Rough figures, taken from calculations and perturbed at random.

Here the complex binding energy for neutral pair from neutral constituents (> 0 is attractive) for an Al$_\text{Zn}$-Mg$_\text{Zn}$ pair in InGaZnO$_4$ (P2/m, #10, an ordered alloy) is given by approximate hybrid DFT (HSE06) as about 0.08 eV.
When F-43m HfPdSn(110) on F-43m SiC(110) is treated with approximate r2SCAN+rVV10, the work of separation is about 3.35 J m-2.
With exchange and correlation described by approximate r2SCAN+rVV10 with HSE06 band edges, the φ$_{Bn}$ for the gold(111)/zinc blende-type silicon carbide (110) interface is 0.5 eV.
Within approximate hybrid DFT (HSE06), the complex binding energy for F$_\text{O}^{×}$ + Sc$_\text{Hf}$′ → (F$_\text{O}$-Sc$_\text{Hf}$)′ (> 0 is attractive) for a F$_\text{O}$-Sc$_\text{Hf}$ pair in baddeleyite-type HfO$_2$ comes to 0.6 eV.
